All results below come from a machine-learned surrogate that estimates what the named method would give; none is a calculation or measurement. Some random noise has been added.

This section concerns the B interstitial placed at the Zn (hcp)-on-SiGe(100) interface (remark: an idealized interface), whose interface segregation energy in ML-estimated r²SCAN is -2.6 eV.
Density functional theory with ML-estimated r²SCAN puts the minimum segregation energy (interface minus semiconductor interior, at the most favourable site) for the TiSi (FeB type)/Ge(110) heterointerface hosting the H interstitial (remark: an idealized interface) at -1.4 eV.
The interface segregation energy that ML-estimated r²SCAN assigns to one Sn atom in place of a host Si atom located at the Si(110)/NiGe (MnP type) boundary (remark: an idealized interface) is about 0.0 eV.
Turning to Ag at an interstitial site at the buried interface of IrGe-covered Ge(110) (remark: an idealized interface), the ML-estimated r²SCAN interfacial segregation energy (energy at the preferred interface site, taking the semiconductor interior as zero) amounts to about -2.5 eV.
Applied to a substitutional P atom at the interface of Y3Ge5 (AlB2 type with ordered vacancies) on Si(111) (remark: an idealized interface), ML-estimated r²SCAN gives the segregation energy (final minus initial energy as the dopant leaves the semiconductor interior for the best interface site) as -1.0 eV.
ML-estimated r²SCAN predicts the segregation energy per atom (most stable interface position minus a position inside the semiconductor) for a substitutional Mg atom sitting between the ZrVSi film and the Si(100) surface (remark: an idealized interface) to be about -1.64 eV.
Question: For the Ti interstitial at the junction of NbGe2 and Si(100) (remark: an idealized interface), what is the interfacial dopant segregation energy in ML-estimated r²SCAN? Answer: -2.06 eV.
At the ML-estimated r²SCAN level, the best-site segregation energy (interface minus semiconductor interior) for a single P atom replacing Si sitting between the Al film and the SiGe(100) surface (remark: an idealized interface) is -0.96 eV.
